Machine-learning estimates, not calculations

| formula | method | remark | work per unit area to separate the interface into two free surfaces [J/m^2] |
|---|---|---|---|
| Fm-3m TiC(100) on Fm-3m PaN(111) | surrogate r²SCAN+rVV10 | - | 3.5 |
| I41/amd TiO2(112) on I4/mcm AgAuF4(100) | surrogate r²SCAN+rVV10 | - | 0.6 |
| P6/mmm ZrB2(10-11) on P-31m CdAs2O6(10-10) | surrogate r²SCAN+rVV10 | this method failed a lab check: work of separation | 4 |
| Pm-3m CoGa(110) on P21/c Ba3As14(010) | surrogate r²SCAN+rVV10 | this method failed a lab check: work of separation | 1.3 |
| aluminum phosphide (110)/zinc metavanadate (001) interface | surrogate r²SCAN+rVV10 | - | 1 |
| AlTi$_{4}$N$_{3}$(0001)/AuSn(0001) interface | surrogate r²SCAN+rVV10 | - | 3.7 |
| AgScSe$_{2}$(10$\bar{1}$0)/zinc oxide (0001)B interface | surrogate r²SCAN+rVV10 | - | 1 |
| thallium chloride (100)/cesium lead fluoride (100) interface | surrogate r²SCAN+rVV10 | - | 0.3 |
| zirconium monotelluride (10$\bar{1}$0)/Cu$_{2}$CdSnTe$_{4}$(101) interface | surrogate r²SCAN+rVV10 | this method failed a lab check: work of separation | 0.3 |
| Hf$_{5}$Ge$_{3}$(0001)/nickel diantimonide (010) interface | surrogate r²SCAN+rVV10 | - | 2.6 |
| iridium oxide (101)/technetium(10$\bar{1}$0) interface | surrogate r²SCAN+rVV10 | - | 4.4 |
| titanium disilicide (001) [Cmcm]/sodium chloride (100) interface | surrogate r²SCAN+rVV10 | this method failed a lab check: work of separation | 0.3 |